Properties predicted by machine learning (not calculations).

iodine in gold at 400 K was studied in ML-DFT-r2SCAN, where its free energy of segregation to grain boundaries equals -0.77 eV.

Within ML-DFT-r2SCAN, lead in silver at 850 K is found to have a free energy of segregation to grain boundaries of -0.28 eV.

Within ML-DFT-r2SCAN, manganese in iridium at 900 K is found to have a free energy of segregation to grain boundaries of -0.14 eV.

yttrium in rhodium at 850 K was studied in ML-DFT-r2SCAN, where its free energy of segregation to grain boundaries equals -1.16 eV.

Within ML-DFT-r2SCAN, beryllium in aluminum at 900 K is found to have a free energy of segregation to grain boundaries of -0.37 eV.

Within ML-DFT-r2SCAN, I in Mo at 450 K is found to have a free energy of segregation to grain boundaries of -1.77 eV.

Within ML-DFT-r2SCAN, oxygen in cobalt at 450 K is found to have a free energy of segregation to grain boundaries of -1.05 eV.

Within ML-DFT-r2SCAN, nitrogen in rhodium at 850 K is found to have a free energy of segregation to grain boundaries of -0.85 eV.

Within ML-DFT-r2SCAN, Fe in Ti at 650 K is found to have a free energy of segregation to grain boundaries of -0.38 eV.

Within ML-DFT-r2SCAN, lanthanum in nickel at 750 K is found to have a free energy of segregation to grain boundaries of -2.19 eV.

Within ML-DFT-r2SCAN, lead in titanium at 550 K is found to have a free energy of segregation to grain boundaries of -0.35 eV.

Within ML-DFT-r2SCAN, selenium in nickel at 850 K is found to have a free energy of segregation to grain boundaries of -0.88 eV.

indium in aluminum at 750 K was studied in ML-DFT-r2SCAN, where its free energy of segregation to grain boundaries equals -0.50 eV.

sodium in aluminum at 900 K was studied in ML-DFT-r2SCAN, where its free energy of segregation to grain boundaries equals -0.76 eV.

Within ML-DFT-r2SCAN, sulfur in nickel at 750 K is found to have a free energy of segregation to grain boundaries of -1.21 eV.

Ta in Pd at 650 K was studied in ML-DFT-r2SCAN, where its free energy of segregation to grain boundaries equals -0.04 eV.

Within ML-DFT-r2SCAN, gallium in copper at 900 K is found to have a free energy of segregation to grain boundaries of -0.22 eV.

Within ML-DFT-r2SCAN, iridium in titanium at 400 K is found to have a free energy of segregation to grain boundaries of -0.54 eV.

calcium in molybdenum at 600 K was studied in ML-DFT-r2SCAN, where its free energy of segregation to grain boundaries equals -1.48 eV.

Within ML-DFT-r2SCAN, Te in hcp Co at 900 K is found to have a free energy of segregation to grain boundaries of -0.75 eV.

molybdenum in nickel at 900 K was studied in ML-DFT-r2SCAN, where its free energy of segregation to grain boundaries equals -0.28 eV.

Within ML-DFT-r2SCAN, strontium in ruthenium at 600 K is found to have a free energy of segregation to grain boundaries of -1.67 eV.

Within ML-DFT-r2SCAN, rhenium in aluminum at 850 K is found to have a free energy of segregation to grain boundaries of -0.29 eV.

Ni in Ru at 600 K was studied in ML-DFT-r2SCAN, where its free energy of segregation to grain boundaries equals -0.38 eV.

bismuth in cobalt at 550 K was studied in ML-DFT-r2SCAN, where its free energy of segregation to grain boundaries equals -1.07 eV.

lithium in hexagonal close-packed cobalt at 700 K was studied in ML-DFT-r2SCAN, where its free energy of segregation to grain boundaries equals -0.19 eV.

Within ML-DFT-r2SCAN, rhodium in copper at 650 K is found to have a free energy of segregation to grain boundaries of -0.13 eV.

rhenium in copper at 500 K was studied in ML-DFT-r2SCAN, where its free energy of segregation to grain boundaries equals -0.26 eV.

Within ML-DFT-r2SCAN, technetium in copper at 850 K is found to have a free energy of segregation to grain boundaries of -0.29 eV.

Within ML-DFT-r2SCAN, cadmium in molybdenum at 550 K is found to have a free energy of segregation to grain boundaries of -1.01 eV.

Within ML-DFT-r2SCAN, strontium in copper at 400 K is found to have a free energy of segregation to grain boundaries of -2.00 eV.

nitrogen in molybdenum at 900 K was studied in ML-DFT-r2SCAN, where its free energy of segregation to grain boundaries equals -2.07 eV.